# ML estimates for real and hypothetical materials

We ran ML-r2SCAN+rVV10 on amorphous (WO₃)₀.₆₇₅(In₂O₃)₀.₃₂₅ (remark: a learned potential made the glass) and found that its formation energy is -2.09 eV per atom. When amorphous (ZnO)₀.₅₈₂(WO₃)₀.₂₂₂(SnO₂)₀.₁₃₈(In₂O₃)₀.₀₅₈ is calculated with ML-r2SCAN+rVV10 (remark: a learned potential made the glass), the formation energy is -1.84 eV per atom. We ran ML-r2SCAN+rVV10 on amorphous In65Sn20Zr15 oxide (remark: a learned potential made the glass) and found that its formation energy is -2.08 eV per atom. We ran ML-r2SCAN on amorphous Fe64Co23Bi13 (remark: a learned potential made the glass) and found that its formation energy is 0.17 eV per atom. When amorphous Si66W19P15 oxide is calculated with ML-r2SCAN+rVV10 (remark: a learned potential made the glass), the formation energy is -2.66 eV per atom. When amorphous (PbO)₀.₈₂(ZrO₂)₀.₁₈ is calculated with ML-r2SCAN+rVV10 (remark: a learned potential made the glass), the formation energy is -1.78 eV per atom. When amorphous Ge₁₁Sb₂₄Te₆₅ is calculated with ML-r2SCAN+rVV10 (remark: a learned potential made the glass), the formation energy is 0.03 eV per atom. We ran ML-r2SCAN+rVV10 on amorphous Si50In45W5 oxide (remark: a learned potential made the glass) and found that its formation energy is -2.41 eV per atom. We ran ML-r2SCAN+rVV10 on amorphous (ZnO)₀.₄₁₉(SnO₂)₀.₃₈₃(Al₂O₃)₀.₁₂₆(Ga₂O₃)₀.₀₇₂ (remark: a learned potential made the glass) and found that its formation energy is -2.04 eV per atom. We ran ML-r2SCAN+rVV10 on amorphous Y-Si-La-O (cation ratio Y:Si:La = 63:28:9) (remark: a learned potential made the glass) and found that its formation energy is -3.63 eV per atom. When amorphous Ge16Te74Se10 is calculated with ML-r2SCAN+rVV10 (remark: a learned potential made the glass), the formation energy is 0.06 eV per atom. We ran ML-r2SCAN on amorphous Co46B45Mn9 (remark: a learned potential made the glass) and found that its formation energy is -0.05 eV per atom. We ran ML-r2SCAN+rVV10 on amorphous Al₀.₇₁Si₀.₂₉O₀.₇₃₉N₀.₆₀₄ (remark: a learned potential made the glass) and found that its formation energy is -2.24 eV per atom. When Co₇₇Ta₁₂B₁₁ glass is calculated with ML-r2SCAN (remark: a learned potential made the glass), the formation energy is 0.04 eV per atom. When amorphous As4Te72Se24 is calculated with ML-r2SCAN+rVV10 (remark: a learned potential made the glass), the formation energy is 0.11 eV per atom. When amorphous (TeO₂)₀.₉₃(Nb₂O₅)₀.₀₇ is calculated with ML-r2SCAN+rVV10 (remark: a learned potential made the glass), the formation energy is -1.34 eV per atom. When amorphous La66P34 oxide is calculated with ML-r2SCAN+rVV10 (remark: a learned potential made the glass), the formation energy is -3.40 eV per atom. When Cu₈₃Ti₁₇ glass is calculated with ML-r2SCAN (remark: a learned potential made the glass), the formation energy is 0.02 eV per atom. When amorphous Zr81Bi14Ti5 oxide is calculated with ML-r2SCAN+rVV10 (remark: a learned potential made the glass), the formation energy is -3.38 eV per atom. When amorphous Si71B22Ta7 is calculated with ML-r2SCAN (remark: a learned potential made the glass), the formation energy is 0.26 eV per atom. We ran ML-r2SCAN+rVV10 on amorphous Sb₄₄Te₁₈Se₃₈ (remark: a learned potential made the glass) and found that its formation energy is -0.11 eV per atom. We ran ML-r2SCAN+rVV10 on amorphous As₈Te₄₁Se₅₁ (remark: a learned potential made the glass) and found that its formation energy is 0.09 eV per atom. When amorphous (In₂O₃)₀.₄₈₁(SnO₂)₀.₄(GeO₂)₀.₁₁₉ is calculated with ML-r2SCAN+rVV10 (remark: a learned potential made the glass), the formation energy is -1.77 eV per atom. When Ti₆₂Ta₃₂B₆ glass is calculated with ML-r2SCAN (remark: a learned potential made the glass), the formation energy is 0.08 eV per atom. We ran ML-r2SCAN+rVV10 on amorphous Te45Si55 (remark: a learned potential made the glass) and found that its formation energy is 0.08 eV per atom. When amorphous Co27Fe26B36Ta11 is calculated with ML-r2SCAN (remark: a learned potential made the glass), the formation energy is -0.09 eV per atom. When Fe₇₆Ir₁₅Ga₉ glass is calculated with ML-r2SCAN (remark: a learned potential made the glass), the formation energy is 0.04 eV per atom. When amorphous Ti61Zr22Co17 is calculated with ML-r2SCAN (remark: a learned potential made the glass), the formation energy is 0.00 eV per atom. When amorphous (SiO₂)₀.₇₃₇(P₂O₅)₀.₁₁₇(HfO₂)₀.₁₄₅ is calculated with ML-r2SCAN+rVV10 (remark: a learned potential made the glass), the formation energy is -2.91 eV per atom. When amorphous (GeO₂)₀.₆₈₈(BaO)₀.₂₃₇(Al₂O₃)₀.₀₇₅ is calculated with ML-r2SCAN+rVV10 (remark: a learned potential made the glass), the formation energy is -2.26 eV per atom. We ran ML-r2SCAN+rVV10 on amorphous Si70Ge30 oxide (remark: a learned potential made the glass) and found that its formation energy is -2.59 eV per atom. When amorphous Si₅₄C₄₆ (at.%, ρ = 1.704 g/cm³) is calculated with ML-r2SCAN+rVV10 (remark: a learned potential made the glass), the formation energy is 0.41 eV per atom.